Estimated by a model fitted to DFT

According to ML-HSE06, a nearest-neighbor pair of W on the Hf site and a W atom occupying a Hf site in monoclinic HfO2 has a fixed-charge binding energy for W_Hf(0) + W_Hf(0) → W_Hf–W_Hf(0) of 0.17 eV.